Estimates for ideal, clean interfaces

Calculations on a film of TiSi₂ (010) [Fddd] on MoS₂ (0001) [R3m] with ML-predicted r²SCAN+rVV10 (remark: this method failed a lab check: work of separation) yield a work of separation of 0.51 J m⁻².
With ML-predicted r²SCAN+rVV10, we obtain for P6/mmm YbSi2(11-20) on Pm-3m PdCu3(100) a work of separation of 2.9 J m⁻².
Calculations on a film of MoP (10-11) [P-6m2] on HfB₂ (11-20) [P6/mmm] with ML-predicted r²SCAN+rVV10 yield a work of separation of 3.66 J m⁻².
With ML-predicted r²SCAN+rVV10, we obtain for Ir(001) on B-ended MgB2(10−14) (aluminium diboride structure) (remark: this method has passed no lab check, and failed one on pairs that react) a work of separation of 4.21 J m⁻².
Calculations on a film of MoP₂ (111) [Cmc2₁] on YSi₂ (001) [I4₁/amd] with ML-predicted r²SCAN+rVV10 yield a work of separation of 1.93 J m⁻².
With ML-predicted r²SCAN+rVV10, we obtain for Im-3m Nb(110) on I4/mcm Ir3Si(001) a work of separation of 6.01 J m⁻².
With ML-predicted r²SCAN+rVV10, we obtain for Fm-3m Co(111) on Pm-3m LaPd3(110) a work of separation of 3.08 J m⁻².
With ML-predicted r²SCAN+rVV10, we obtain for I-42m Cu2CdSiTe4(110) on F-43m CdS(110) a work of separation of 0.73 J m⁻².
With ML-predicted r²SCAN+rVV10, we obtain for a film of LiI (110) [Fm-3m] on Cu₂O (111) [Pn-3m] a work of separation of 0.87 J m⁻².
Calculations on a film of Nb (110) on NaTaO₃ (001) (orthorhombic perovskite type) with ML-predicted r²SCAN+rVV10 (remark: this method failed a lab check: a work of adhesion's change between two substrates) yield a work of separation of 1.9 J m⁻².
With ML-predicted r²SCAN+rVV10, we obtain for a film of Co₂MnSi (110) [Fm-3m] on InS (101) [Pnnm] (remark: this method failed a lab check: work of separation) a work of separation of 1.56 J m⁻².
With ML-predicted r²SCAN+rVV10, we obtain for a film of YSe (100) [Fm-3m] on V (100) [Im-3m] a work of separation of 1.94 J m⁻².
Calculations on I41/amd YSi2(001) on P4/mmm Sr2Nb5O9(001) with ML-predicted r²SCAN+rVV10 yield a work of separation of 1.46 J m⁻².
With ML-predicted r²SCAN+rVV10, we obtain for a film of Ni (111) on Ni₂Si (210) (Co2Si type) (remark: this method has passed no lab check, and failed one on pairs that react) a work of separation of 4.54 J m⁻².
Calculations on a film of Sr₂Ta₂O₇ (010) [Cmcm] on CaF₂ (110) [Fm-3m] with ML-predicted r²SCAN+rVV10 yield a work of separation of 1.55 J m⁻².
With ML-predicted r²SCAN+rVV10, we obtain for a film of Nb₃Au (110) [Pm-3n] on ScPO₄ (100) [I4₁/amd] (remark: this method failed a lab check: work of separation) a work of separation of 1.42 J m⁻².
Calculations on a film of Hf₅Si₃ (10-11) [P6₃/mcm] on RbTbS₂ (10-14) [R-3m] with ML-predicted r²SCAN+rVV10 (remark: this method failed a lab check: work of separation) yield a work of separation of 1.5 J m⁻².
With ML-predicted r²SCAN+rVV10, we obtain for a film of Tc (10-11) [P6₃/mmc] on ZrSiO₄ (110) [I4₁/amd] (remark: this method failed a lab check: work of separation) a work of separation of 1.64 J m⁻².
With ML-predicted r²SCAN+rVV10, we obtain for Fm-3m Ir(100) on Fm-3m Pd(111) a work of separation of 4.7 J m⁻².
With ML-predicted r²SCAN+rVV10, we obtain for a film of SiSe₂ (010) [Ibam] on MgRh₂O₄ (100) [Fd-3m] a work of separation of 1.84 J m⁻².
With ML-predicted r²SCAN+rVV10, we obtain for a film of Ru₂Si (100) [Pnma] on Mg (10-10) [P6₃/mmc] a work of separation of 3.36 J m⁻².
Calculations on a film of LaCd (100) [Pm-3m] on ZrAl₃ (001) [I4/mmm] with ML-predicted r²SCAN+rVV10 yield a work of separation of 2.57 J m⁻².
Calculations on a film of NiAl (110) [Pm-3m] on Pd₃Sn (111) [Pm-3m] with ML-predicted r²SCAN+rVV10 yield a work of separation of 2.9 J m⁻².
Calculations on a film of SnSe (010) [Cmcm] on AlSb (100) [F-43m] with ML-predicted r²SCAN+rVV10 yield a work of separation of 0.7 J m⁻².